Machine-learning estimates, not calculations

formula & theory & remark & ideal work of separation [J/m^2] \\
\hline
tetragonal MoO2(101)/hexagonal BaAg5(0001) & estimated r²SCAN+rVV10 & - & 1.68 \\
La(001)/polar orthorhombic hafnia-structured ZrO2(110) & estimated r²SCAN+rVV10 & this method failed a lab check: a work of adhesion's change between two substrates & 1.79 \\
cubic SrHg(110)/cubic CdTe(100) & estimated r²SCAN+rVV10 & this method failed a lab check: work of separation & 1.02 \\
trigonal TiTe2(0001)/rhombohedral Fe2O3(0001) & estimated r²SCAN+rVV10 & this method failed a lab check: work of separation & 0.49 \\